Estimated by a model fitted to DFT

According to surrogate HSE06, interstitial F beside interstitial Cr in monoclinic HfO2 [P21/c] (remark: shallow levels aren't counted) has a (+1/0) level measured from the valence band maximum of 3.08 eV.
At the ML-predicted HSE level, a defect pair of an Al dopant on a Zr site and vanadium at an interstitial site in baddeleyite (ZrO₂) (remark: shallow levels aren't counted) shows an E(+/0) - E_VBM of 3.54 eV.